crystal, space group, system, theory, remark, result
KPbVO5, #15, -, ML-HSE06, -, ion-clamped dielectric constant 3.83
Fe3RuAl4, I4/mmm, -, ML-r2SCAN, -, estimated band gap 0.00 eV
C(111) (diamond type) covered by Ni(111), -, -, ML-r2SCAN+rVV10 with HSE06 band edges, -, n-type barrier height 3.97 eV
PtCu2Se4 bilayer, -, -, ML-r2SCAN+rVV10, this method failed a lab check, reversible work of separation per unit interface area 0.436 J m⁻²
monolayer SnSe2 on In(001), -, -, ML-r2SCAN+rVV10 with HSE06 band edges, this method failed a lab check, n-type barrier height 0.05 eV
ZrSnO4(001) surface, #88, -, ML-r2SCAN, -, ionization energy 7.66 eV
GdIn3O6, #157, N-for-O substitution, ML-HSE06, further charges may be stable, transition level ε(0/-1) measured from the VBM 1.78 eV
TiSi2(010) (C54 type) covered by Zn(0001), -, -, ML-r2SCAN+rVV10, this method failed a lab check, interfacial cleavage energy 1.84 J m⁻²
a-Ge6Te57Se37 (at.%), -, -, ML-r2SCAN+rVV10, a learned potential made the glass, modulus of elasticity in tension 17.2 GPa
Th2Pd, #140, -, ML-r2SCAN, -, bulk resistivity at room temperature 55 uOhm cm
FrPrSe4(111) surface, #125, -, ML-r2SCAN+rVV10, -, γ_surf 0.49 J m⁻²
a-Nb16Si24P18Te42 (at.%), -, -, ML-r2SCAN with HSE06's shift, a learned potential made the glass; this method failed a lab check, estimated Tauc gap 1.06 eV
Al3SbSe3, #91, -, ML-r2SCAN and r2SCAN+rVV10, -, static dielectric constant 9.4
V2ReNi2Ag3(101) surface, #10, -, ML-r2SCAN, -, workfunction 4.36 eV
SrInF5, #71, -, ML-r2SCAN, -, mh* 3.9 m₀
Fm-3m Pt(100) on Pnma Ca2GeO4(101), -, -, ML-r2SCAN+rVV10 with HSE06 band edges, this method failed a lab check, n-type barrier height 2.37 eV
amorphous SiO2/HfO2 interface modified by an oxide layer of 75 at.% Ho and 25 at.% Ge on a cation basis, -, -, ML-r2SCAN, a learned potential made the glass; this method failed a lab check; the HfO2 is largely crystalline, change in threshold voltage -0.285 V
P-4m2 HgCdTe2(100) [zincblende (110)] on P63/mmc V2AlC(0001), -, -, ML-r2SCAN+rVV10, this method failed a lab check, work of separation (WoS) 2.59 J m⁻²
Ba3La3Y5Sc4O21, #5, -, ML-r2SCAN, -, mh* 3.6 m₀
Li4Pr2Zn3As12(10-11) surface, #194, -, ML-r2SCAN+rVV10, -, workfunction 4.28 eV
ordered InSb0.5P0.5, #8, -, ML-r2SCAN+rVV10, -, mh* 0.302 m₀
Zn0.9375Cd0.0625O/Ga0.6875In0.3125N heterostructure (substrate: GaN(0001)), -, -, ML-HSE06 + spin-orbit coupling, this method failed a lab check, Ec(second layer) - Ec(first layer) -0.31 eV
amorphous Co61Si14B25 alloy (at.%), -, -, ML-r2SCAN, a learned potential made the glass, mass per unit volume 7.49 g/cm³
CaPdIn2(130) surface, #63, -, ML-r2SCAN, -, workfunction 3.72 eV
amorphous Ca56Al28Ge14P2 oxide, -, -, ML-r2SCAN+rVV10, a learned potential made the glass, modulus of elasticity in tension 81 GPa
HfNi4P4, P4/mmm, -, "ML-r2SCAN, quasi-harmonic to first order", -, average linear CTE at 300 K (r2SCAN) 11.3 ppm/K
a-(SiO2)0.444(MgO)0.344(Al2O3)0.111(SrO)0.1, -, -, ML-r2SCAN, a learned potential made the glass, estimated gap with tail states 4.26 eV
β-Ga0.75Al1.25O3/β-Ga2O3 heterostructure (substrate: β-Al1.25Ga0.75O3(001)), -, -, an ML model of a dielectric-dependent hybrid + spin-orbit coupling, this method failed a lab check, Ec(second layer) - Ec(first layer) -1.24 eV
sodium hexathiohypodiphosphate, #12, "Na vacancy, Δμ at the growth limit of lowest defect ΔHf", ML-r2SCAN+rVV10 with HSE06 band edges, further charges may be stable, midgap formation energy -0.07 eV
a-Nb0.97Al0.03O1.985N0.323, -, -, ML-r2SCAN+rVV10, a learned potential made the glass, formation energy E_f -2.64 eV atom⁻¹
TaMo in contact with a-HfO2, -, -, ML-r2SCAN, a learned potential made the glass, work of separation W_sep without relaxation 3.02 J m⁻²
K2BeSnTe4(301) surface, #121, -, ML-r2SCAN, -, γ_surf 0.26 J m⁻²